Q: What does ML-r2SCAN meta-GGA give for Rh3Cu2FeF18 in R-3?
A: The F_vib including zero-point energy at 1000 K is -255 meV per atom.

Q: What does ML-r2SCAN meta-GGA give for ordered SnTe0.5S0.5 in P2_1/m?
A: The F_vib including zero-point energy at 1000 K is -526 meV per atom.

Q: What does ML-r2SCAN meta-GGA give for Al2SrSe4 in C2/c?
A: The F_vib including zero-point energy at 1000 K is -401 meV per atom.

Task: estimate the ML-r2SCAN+U result for Cr2Ta2BF18 in P-42m.
Answer: F_vib including zero-point energy at 1000 K -255 meV per atom

Q: What does ML-r2SCAN meta-GGA give for ZrCuNaSe2S in Cmcm?
A: The F_vib including zero-point energy at 1000 K is -422 meV per atom.

Task: estimate the ML-r2SCAN+U result for NiSiAc2O6 in P-3m1.
Answer: F_vib including zero-point energy at 1000 K -234 meV per atom

Q: What does ML-r2SCAN+rVV10 give for BiSb3Se6 in P2_1/m?
A: The F_vib including zero-point energy at 1000 K is -518 meV per atom.

Q: What does ML-r2SCAN+rVV10 give for SnCl2 (tin(II) chloride) in Pnma?
A: The F_vib including zero-point energy at 1000 K is -499 meV per atom.

Task: estimate the ML-r2SCAN meta-GGA result for Cu3(AsO4)2 in P-1.
Answer: F_vib including zero-point energy at 1000 K -210 meV per atom

Task: estimate the ML-r2SCAN+rVV10 result for RbAuGeSe3 in C2/m.
Answer: F_vib including zero-point energy at 1000 K -515 meV per atom

Q: What does ML-r2SCAN+rVV10 give for Bi2GaLa in P6/mmm?
A: The F_vib including zero-point energy at 1000 K is -544 meV per atom.

Task: estimate the ML-r2SCAN+rVV10 result for NaGeP in P6_3mc.
Answer: F_vib including zero-point energy at 1000 K -370 meV per atom

Q: What does ML-r2SCAN meta-GGA give for Ga2CS in I-42d?
A: The F_vib including zero-point energy at 1000 K is -251 meV per atom.

Task: estimate the ML-r2SCAN meta-GGA result for Ca3PN in Pnma.
Answer: F_vib including zero-point energy at 1000 K -317 meV per atom

Q: What does ML-r2SCAN meta-GGA give for LiAlO2 (lithium aluminum oxide) in P-3m1?
A: The F_vib including zero-point energy at 1000 K is -117 meV per atom.

Task: estimate the ML-r2SCAN+U result for MoInBaF6 in P-3.
Answer: F_vib including zero-point energy at 1000 K -384 meV per atom

Task: estimate the ML-r2SCAN meta-GGA result for RbScO2 in P63/mmc.
Answer: F_vib including zero-point energy at 1000 K -268 meV per atom

Task: estimate the ML-r2SCAN+rVV10 result for SnCuSO6H2 in P2_12_12.
Answer: F_vib including zero-point energy at 1000 K -123 meV per atom

Task: estimate the ML-r2SCAN+U result for BiRuCrO6 in P4_2nm.
Answer: F_vib including zero-point energy at 1000 K -204 meV per atom

Task: estimate the ML-r2SCAN+rVV10 result for FrGdMnSe3 in Cmcm.
Answer: F_vib including zero-point energy at 1000 K -498 meV per atom

Task: estimate the ML-r2SCAN+U result for Fe2As2O7 in P21/c.
Answer: F_vib including zero-point energy at 1000 K -220 meV per atom

Task: estimate the ML-r2SCAN+rVV10 result for MgGa2Se4 (magnesium gallium selenide) in I-42m.
Answer: F_vib including zero-point energy at 1000 K -401 meV per atom

Task: estimate the ML-r2SCAN+rVV10 result for MnC2S2O6F6 in R-3.
Answer: F_vib including zero-point energy at 1000 K -197 meV per atom

Q: What does ML-r2SCAN+rVV10 give for AlMgKSe3 in P321?
A: The F_vib including zero-point energy at 1000 K is -408 meV per atom.